# Properties predicted by machine learning for known or invented materials

| formula | symmetry | functional | heat of formation [eV/atom] |
|---|---|---|---|
| NOF$_3$ | #186 | ML-r2SCAN+rVV10 | -0.6 |
| BaRhSbF | #129 | ML-r²SCAN | -2.1 |
| C$_7$H$_{10}$NO$_6$P | #44 | ML-r2SCAN+rVV10 | -0.7 |
| Ca$_3$MgNi$_4$Ge$_4$ | #67 | ML-r²SCAN | -0.5 |